# ML estimates for materials that may not exist (not first-principles results)

ML-r2SCAN+rVV10 run on SnSeBrCl in R3̄m finished: predicted E_g^dir = 1.68 eV
ML-r2SCAN+rVV10 run on C₄H₁₂CuNO₅ in Cc finished: predicted E_g^dir = 1.90 eV
ML-r2SCAN+rVV10 run on KLaBr₄ in P2/m finished: predicted E_g^dir = 3.90 eV
ML-HSE06 run on Rb₃PaF₈ in I4/mmm finished: predicted E_g^dir = 6.69 eV
ML-r²SCAN run on PbCuNb₂O₇ in P2₁/c finished: predicted E_g^dir = 1.28 eV
ML-r2SCAN+rVV10 run on C₁₂H₁₀O₂ in Pc finished: predicted E_g^dir = 2.66 eV
ML-r2SCAN+U run on Fe₅(GdO₄)₄ in P1̄ finished: predicted E_g^dir = 0.74 eV
ML-GW (G₀W₀@r2SCAN) run on Al4SeS5 in C2/m finished: predicted E_g^dir = 2.70 eV
ML-HSE06 run on Na₂Sr₂C₃N₆ in R3̄m finished: predicted E_g^dir = 4.81 eV
ML-HSE06 run on RaLa₂(Mn₂O₇)₂ in P1̄ finished: predicted E_g^dir = 2.84 eV
ML-r²SCAN run on Cs8Mg3Pb4F22 in C2/m finished: predicted E_g^dir = 4.76 eV
ML-HSE06 run on CaCu₄S₃ in Cmcm finished: predicted E_g^dir = 1.09 eV
ML-r2SCAN+rVV10 run on C6H14I4In2O2Zn in P-1 finished: predicted E_g^dir = 3.15 eV
ML-HSE06 run on Tl₂MgTe₂ in Ibam finished: predicted E_g^dir = 1.81 eV
ML-HSE06 run on C₁₆H₂₀CaTe₆N₆O₂₂ in P1̄ finished: predicted E_g^dir = 3.48 eV
ML-r2SCAN+rVV10 run on Ba6Sn3Bi2As8 in Pbca finished: predicted E_g^dir = 0.64 eV